## Bi25Y14Te8Se2 (Pmc21)
ML-r2SCAN meta-GGA results
mean sound speed: 2.07 km/s

## Ti3Co5Si3Ni3Ir4 (R3m)
ML-r2SCAN meta-GGA results
elastic constant (C11): 377 GPa

## GaRuNiSi (F-43m)
ML-r2SCAN meta-GGA results
volume: 12.1 Å³ per atom

## In2Mo3Au3 (Pmmm)
ML-r2SCAN meta-GGA results
unscreened plasma energy of free electrons: 3.43 eV

## Ba2YV2O11P (P21/c)
ML-r2SCAN + SOC results
valence spin splitting coefficient α: 0.0000 eV Å

## IrVSe4 (P2/m)
ML-r2SCAN+rVV10 results
resistivity times mean free path: 46.6 ×10⁻¹⁶ Ω m²

## Rb2Ag2ThTe4 (C2/m)
ML-r2SCAN + SOC results
r2SCAN gap with the coupling: 0.84 eV

## ZnHf6As (Pm-3)
ML-r2SCAN meta-GGA results
elastic constant (C44): 49.8 GPa

## ThO5As (P63mc)
ML-r2SCAN+U results
density: 4.98 g/cm³

## orthorhombic Ca3VN3(010)/tetragonal CuGaSe2(110) interface
ML-r2SCAN+rVV10 results
interface dipole: -2.53 eV

## ZnSi2P2 (C2/m)
ML-r2SCAN+rVV10 results
resistivity times mean free path: 257 ×10⁻¹⁶ Ω m²

## InGeSi (P-3)
ML-r2SCAN meta-GGA results
permittivity at 633 nm (ε1): 12.6

## Pd2Sn2CaBa (P-3m1)
ML-r2SCAN meta-GGA results
Debye temperature: 196 K

## ZnMg2Ca5SrSb4As2 (Cmc21)
ML-r2SCAN+rVV10 shifted to the HSE06 gap results
refractive index at 589 nm (along c): 3.75

## TcK2BrCl5 (I4mm)
ML-r2SCAN+rVV10 results
hole density of states mass: 4.0 m_e

## In13Tl3 (Pmm2)
ML-r2SCAN meta-GGA results
Young's modulus: 16.5 GPa